Estimates only: a machine-learned model predicted what each named method would give, and no value below is a calculation or measurement. Some random noise has been added.

For the aluminum interstitial placed at the ErAu (relaxed from COD 1510124)-on-SiGe(110) interface (remark: an idealized interface), the ML-predicted r2SCAN best-site segregation energy (interface minus semiconductor interior) is about -3.94 eV.
Turning to zinc on a host lattice site at the interface of Si(111) with an overlayer of Cd (hcp) (remark: an idealized interface), the ML-predicted r2SCAN bulk-to-interface segregation energy amounts to -1.4 eV.
The ML-predicted r2SCAN functional places the segregation energy (minimum dopant energy over interface sites minus its energy within the semiconductor) for the antimony-on-Si substitution at the plane of contact between CuAl and Si(001) (remark: an idealized interface) at about -1.25 eV.
For substitutional beryllium on the Si site at the buried interface of HfGe-covered Si(001) (remark: an idealized interface), ML-predicted r2SCAN gives the segregation energy per dopant atom as -2.2 eV.
For the dopant segregation energy (best interface site relative to the semiconductor interior, negative if the interface is preferred) of the carbon-on-Si substitution at the ScGa3/Si(110) interface (remark: an idealized interface), ML-predicted r2SCAN yields -0.9 eV.
With ML-predicted r2SCAN, the segregation energy (dopant energy at the best interface site minus that inside the semiconductor) for interstitial aluminum where Pt meets Si(001) (remark: an idealized interface) is -4.05 eV.
Entry for an extra aluminum atom between lattice sites where ScPt3 meets Si(111) (remark: an idealized interface): ML-predicted r2SCAN interfacial segregation energy (energy at the preferred interface site, taking the semiconductor interior as zero) = -3.32 eV.
For reference, the ML-predicted r2SCAN interfacial dopant segregation energy for the NiSi2/SiGe(001) interface with one zinc atom in place of a host Si atom (remark: an idealized interface) is about -1.1 eV.
